crystal & method & ρ$_{mass}$ [g/cm3] \\
\hline
a-Si–As–S (14 at.% Si, 35 at.% As and 51 at.% S) & an ML model of a learned potential & 2.64 \\